Estimated by a model fitted to DFT

[ML-estimated HSE06] α-Al2O3, complex of O substituting for Al and substitutional Ag on the Al site at nearest-neighbour separation: stabilization energy of the pair in Ag_Al(-2) + O_Al(+1) → Ag_Al–O_Al(-1) = 1.71 eV